Machine-learning estimates, not calculations

Task: estimate the estimated r2SCAN+rVV10 result for Pm-3m HfRu(100) on P4/mmm K2PdCl4(111) (remark: this method failed a lab check: work of separation).
Answer: ideal work of separation 2.65 J/m^2